Calculated results with some random noise added

## baddeleyite-type hafnium oxide, (Vac_{Hf} + Zr_{Hf}) complex
approximate HSE06 results
remark: Zr_Hf–v_Hf(-4) may not be converged; v_Hf(-4) may not be converged
pair binding energy for Zr_{Hf}⁰ + Vac_{Hf}⁴⁻ -> (Zr_{Hf}-Vac_{Hf})⁴⁻ (positive means attraction): 0.29 eV